Rough figures, taken from calculations and perturbed at random

1. monoclinic HfO2 in P21/c, vacant O site and In at a site normally held by Hf side by side: approximate HSE06 binding energy when E_F lies at mid-gap 0.88 eV
2. alpha-Al2O3 in R-3c, C on the Al sublattice adjacent to C on the Al sublattice: approximate HSE06 ε(+3/+2) − E_V 0.02 eV
3. HfZrO4 in Pc, 1NN complex of the La-on-Hf substitution with substitutional F on the O site, an ordered alloy: approximate HSE06 (remark: the host may rearrange around F_O–La_Hf(+2)) thermodynamic charge transition level (+2/+1) from the valence band 0.51 eV